Surrogate-model predictions

According to surrogate r²SCAN+rVV10, P4/mmm CuAu(001) on Fm-3m ScSe(100) has a work of separation per unit area of 1.57 J m⁻².

According to surrogate r²SCAN+rVV10, Fd-3m LuRh2(111) on Pnma YAlO3(110) (remark: this method failed a lab check: work of separation) has a work of separation per unit area of 2.28 J m⁻².

According to surrogate r²SCAN+rVV10, scandium trialuminide (100)/sodium chloride (110) (remark: this method failed a lab check: work of separation) has a work of separation per unit area of 0.46 J m⁻².

At the surrogate r²SCAN+rVV10 level, cesium oxide (10-14)/RbLaS₂(10-11) shows a work of separation per unit area of 0.45 J m⁻².